Estimates, from a fitted model

# ML-estimated band gap [eV]; ML-estimated T_m [K]; ML-estimated formation energy [eV atom⁻¹]; ML-estimated Debye temperature [K]; ML-estimated bulk modulus B [GPa]
Cl4LaNa: 6.89, 930, -2.56, 230, 31
Cu3LaSe3: 1.07, 1400, -0.93, 240, 65
orthorhombic GaS5SbSr2 (Pnma): 2.45, 1200, -1.43, 260, 44
CaCsO4P: 7.36, 1600, -3.00, 360, 54
Br9La2Rb3: 5.14, 910, -2.21, 140, 17
Zn5.6AlSn0.4O8: 3.27, 1900, -2.07, 450, 150
Al2LiO16P4Ta: 5.31, 1400, -2.82, 500, 54
Ca2MgO3: 6.83, 2500, -3.21, 690, 120